Approximate values: calculated results with some random noise added.

Note that the approximate r2SCAN meta-GGA unrelaxed work of separation for largely disordered Al3Ni on a ZrO2 substrate, with 7 interfacial O atoms per nm² (remark: a learned potential made the glass) is about 3.69 J/m².
Modelling crystalline Pt3Mo on an Al2O3 substrate, with 7 interfacial O atoms per nm² (remark: a learned potential made the glass) with approximate r2SCAN meta-GGA, one finds that the unrelaxed work of separation is 2.30 J/m².
For the unrelaxed work of separation of single-layer Bi2Se3 in contact with Ti (10-10) (remark: the sheet didn't stay whole), approximate r²SCAN+rVV10 yields 5.9 J/m².
For reference, the approximate r2SCAN meta-GGA unrelaxed work of separation for crystalline Mo3Ru on amorphous HfO2 with 4.5 O/nm² between them (remark: a learned potential made the glass) is 2.51 J/m².
Entry for crystalline Rh3Ru on a ZrO2 substrate, with 4.5 interfacial O atoms per nm² (remark: a learned potential made the glass): approximate r2SCAN meta-GGA unrelaxed work of separation = 1.8 J/m².
